Estimates, from a fitted model

For each compound: ML-estimated band gap [eV]; ML-estimated high-frequency dielectric constant
As0.26P0.74 [Cmce, orthorhombic], 0.17, 11.2
GeNaS2, 2.70, 5.0
Fe0.95Cd0.05I2, 4.54, 4.89
AlTlTe2Os3S6, 0.81, 11.7
GaTaSeS3, 1.47, 7.5
CsSb0.6Bi0.4Se2, 1.08, 6.9
Ta2Tl3Se11F [Cc, monoclinic], 1.25, 7.6
Cs2Cd3(Mn4O7)4, 1.64, 5.2
BaSn0.94Fe0.06O3, 2.88, 4.27
LiCu2.95Co0.05OS4, 1.09, 7.9
Bi2Te2.9S0.1, 0.19, 33.8
Na1.37Sr1.63CdSb2, 0.84, 9.6
Ba3S3ClO8, 5.33, 2.97
CrBi2Br2O11, 2.68, 4.54
S0.92Te0.08, 2.32, 5.7
Ba2.92Zn0.08Ge2B6Se16, 2.32, 5.8